| crystal | space group | system | functional | remark | result |
|---|---|---|---|---|---|
| HgPo | F-43m | - | ML-r²SCAN+rVV10 | - | bulk modulus 38 GPa |
| AgIn5Sb | C2/c | - | ML-r²SCAN | - | plasma frequency 5.3 eV |
| La2PH2I | P-3m1 | (0001) surface plane | ML-r²SCAN | - | surface energy 0.3 J/m2 |
| glassy germanium strontium titanium oxide (Sr/(Ge+Sr+Ti) = 0.33, Ti/(Ge+Sr+Ti) = 0.06) | - | - | ML-r²SCAN | a learned potential made the glass | estimated gap with tail states 3.6 eV |
| Ca7Mg2Sb2Se6 | R-3m | - | ML-HSE | - | estimated band gap 1.5 eV |
| MnAu3In4 | P3m1 | - | ML-r²SCAN | - | shear modulus 21 GPa |
| Pnma GeSe(001) on P-4m2 Ga2AsP(001) [zincblende (100)] | - | - | ML-r²SCAN+rVV10 | this method failed a lab check | work of separation 0.7 J/m² |
| hexagonal molybdenum disulfide (0001) on cubic rubidium hexachlorostannate (100) | - | - | ML-r²SCAN+rVV10 | this method failed a lab check | work of separation 0.2 J/m² |
| Ag2Ta6N5 | P-3m1 | (0001) surface plane | ML-DFT-LDA | - | work function 4.4 eV |
| junction between In0.5Ga0.5As0.9375Sb0.0625 and InxGa1−xP (x = 0.9375) grown on GaAs0.5625Sb0.4375(110) | - | - | ML-HSE06 with spin–orbit coupling | this method failed a lab check | electron barrier from the first layer into the second 0.3 eV |
| PrPt4In | F-43m | (331) surface plane | ML-r²SCAN | - | surface energy 1.3 J/m2 |
| GaAs0.9375P0.0625/AlAs0.9375P0.0625 on GaAs(001) | - | - | ML-HSE06 with spin–orbit coupling | this method failed a lab check | hole barrier from the first layer into the second 0.6 eV |
| glassy SiYON (31 at.% Si, 4.6 at.% Y, 55.4 at.% O and 9 at.% N) | - | - | ML-r²SCAN | a learned potential made the glass | formation energy -2.7 eV/atom |
| amorphous Co55B17Zr21Sc7 | - | - | ML-r²SCAN | a learned potential made the glass; the modulus is about 15% above a fully relaxed glass's | Young's modulus 134 GPa |
| glassy Sc-La-O (cation ratio Sc:La = 51:49) | - | - | ML-r²SCAN+rVV10 | a learned potential made the glass | formation energy -3.8 eV/atom |
| Na2Sr11Ta4Ru2O27 | R-3c | T = 300 K | ML-r²SCAN | - | isotopically pure lattice thermal conductivity 2.2 W/(m K) |
| Te15SeO48 | R-3 | - | ML-r²SCAN | - | hole mass 6 m_e |
| CaY2Ge4O12 | P4/nbm | (001) surface plane, from the bulk band edges | ML-r²SCAN | - | ionization energy 5.6 eV |
| (PH4)Cl·3HF | P1 | (111) surface plane | ML-r²SCAN+rVV10 | - | surface energy 0.1 J/m2 |
| glassy niobium barium silicon oxide (Ba/(Nb+Ba+Si) = 0.3, Si/(Nb+Ba+Si) = 0.19) | - | - | ML-r²SCAN | a learned potential made the glass | static dielectric constant 15 |
| Ba4Ca7MgF32 | P-4m2 | - | ML-r²SCAN+rVV10 | - | bulk modulus 72 GPa |
| GaAl4As5 | Imm2 | - | ML-HSEsol | - | static dielectric constant 10 |
| CsAlH5P3O12 | Cc | - | ML-r²SCAN | - | hole mass 11 m_e |
| KUS3 | I4/mcm | - | ML-r²SCAN+rVV10 | - | mean lattice thermal conductivity with one isotope of each element at 300 K by the Boltzmann equation in r2SCAN 1.9 W/(m K) |
| cubic MgPd(111) on zircon-type yttrium orthovanadate (100) | - | - | ML-r²SCAN+rVV10 | this method failed a lab check | work of separation 1.0 J/m² |
| junction between Al0.625Ga0.375As0.5Sb0.5 and gallium antimonide grown on AlAs0.125Sb0.875(110) | - | - | ML-HSE06 with spin–orbit coupling | this method failed a lab check | hole barrier from the first layer into the second -0.5 eV |
| glassy LaHfON (38.5 at.% La, 2 at.% Hf, 54.7 at.% O and 4.8 at.% N) | - | - | ML-r²SCAN+rVV10 | a learned potential made the glass | formation energy -3.5 eV/atom |
| Hf7VGa3PC5 | Fd-3m | - | ML-r²SCAN | - | shear modulus 123 GPa |
| Pt(SO3)2 | Pa-3 | - | ML-r²SCAN | - | formation energy -0.9 eV/atom |
| C16H14N2OSe | P21 | - | ML-r²SCAN+rVV10 | - | estimated band gap 2.7 eV |
| BaRu2Zn9 | P6/mmm | Zn migration by the interstitial mechanism, path: the easiest | ML-r²SCAN on a learned potential's paths | - | migration barrier 0.4 eV |
| GeBiO3 | P21/c | - | ML-HSE | - | electronic permittivity 4.6 |